Surrogate-model predictions

## Si, Al on a lattice site paired with vanadium in an interstitial position
estimated DFT-HSE06 results
pairing energy (> 0 is attractive) for (Al_Si–vanadiumᵢ)•• from Al_Si′ + vanadiumᵢ•• + h⁺: 1.19 eV

## monoclinic HfO₂, Ag-La pair (Ag_Hf–La_Hf)
ML-DFT-HSE06 results
pairing energy (> 0 is attractive) for neutral pair from neutral constituents: 1.08 eV